Properties predicted by machine learning for known or invented materials (not simulated directly):

ML-r2SCAN+U gives Fr$_{3}$RbNa$_{2}$Ce$_{2}$Br$_{12}$ (C222) an estimated band gap of 2.02 eV.
ML-r2SCAN+rVV10 gives BaPd$_{3}$Sn (Imma) an estimated band gap of 0.00 eV.